Estimated by a model fitted to DFT

Calculations on Au(001) on Ta2O5(110) (B-type pentoxide structure) with surrogate r2SCAN+rVV10 (remark: this method failed a lab check: a work of adhesion's change between two substrates) yield an interface separation energy of 0.78 J m⁻². Calculations on Pnma Ni2Ge(100) on P-62m TaN(10-11) with surrogate r2SCAN+rVV10 yield a work of separation per unit area of 2.7 J m⁻². Calculations on Fm-3m Mg2Si(111) on Cmc21 Sr2Nb2O7(010) with surrogate r2SCAN+rVV10 yield a work of separation per unit area of 1.02 J m⁻². Calculations on hexagonal WC(10-10) on rhombohedral CaPdF₆(01-12) with surrogate r2SCAN+rVV10 (remark: this method failed a lab check: work of separation) yield a work of separation per unit area of 0.97 J m⁻².